Estimated by a model fitted to DFT

formula & theory & remark & ideal work of separation [J/m2] \\
\hline
Ir$_2$P(110)/V$_3$Si(110) interface & ML-predicted r2SCAN+rVV10 & - & 5.33 \\
K$_2$UO$_4$(001)/MgSe(100) interface & ML-predicted r2SCAN+rVV10 & - & 0.32 \\
LiPd(0001)/BaZnF$_4$(010) interface & ML-predicted r2SCAN+rVV10 & this method failed a lab check: work of separation & 0.78 \\
SrSn(010)/TiO$_2$(110) [P4$_2$/mnm] interface & ML-predicted r2SCAN+rVV10 & this method failed a lab check: work of separation & 1.14 \\
Ti$_2$GaC(0001)/InBi(001) interface & ML-predicted r2SCAN+rVV10 & - & 2.59 \\
TaP(103)/PbTi$_3$O$_7$(001) interface & ML-predicted r2SCAN+rVV10 & this method failed a lab check: work of separation & 1.06 \\
Sc$_2$Se$_3$(001)/La$_2$TiO$_5$(100) interface & ML-predicted r2SCAN+rVV10 & - & 1.87 \\
β-YF3-structured YF$_3$(010) with an AgMg(110) overlayer & ML-predicted r2SCAN+rVV10 & this method failed a lab check: a work of adhesion's change between two substrates & 0.37 \\
PdSi(111)/In(001) interface & ML-predicted r2SCAN+rVV10 & - & 1.85 \\
AcH$_2$(110)/Zr$_3$Te(110) interface & ML-predicted r2SCAN+rVV10 & - & 1.95 \\
tetragonal YSi$_2$(001)/Pd$_{20}$Te$_7$(01$\bar{1}$2) interface & ML-predicted r2SCAN+rVV10 & - & 2.86 \\
R-3m Y2C(10-14) on Fm-3m Pt(110) & ML-predicted r2SCAN+rVV10 & - & 4.46 \\
P-6m2 TaN(10-11) on Pnma CoB(110) & ML-predicted r2SCAN+rVV10 & - & 4.77 \\
Nb(100)/Ti$_5$Se$_4$(110) interface & ML-predicted r2SCAN+rVV10 & - & 2.37 \\
SiO$_2$(001) [P4$_1$2$_1$2]/InSe(0001) [P$\bar{6}$m2] interface & ML-predicted r2SCAN+rVV10 & - & 0.54 \\
Pmc21 AlGaN2(010) [wurtzite (10-10)] on P63/mmc BaAgSb(10-12) & ML-predicted r2SCAN+rVV10 & - & 1.38 \\